Estimates, from a fitted model

ML-estimated isotropic shear modulus of NiO0.9S0.1 is 82 GPa at RT.